Estimated by a model fitted to DFT

Task: estimate the ML-estimated r2SCAN+rVV10 result for Fm-3m LaS(100) on R-3m NiCl2(0001) (remark: this method failed a lab check: work of separation).
Answer: work of separation 0.48 J/m²

Q: What does ML-estimated r2SCAN+rVV10 give for P-3m1 Co2AlSi2(0001) on Pnma Ni2Si(001)?
A: The work of separation is 3.2 J/m².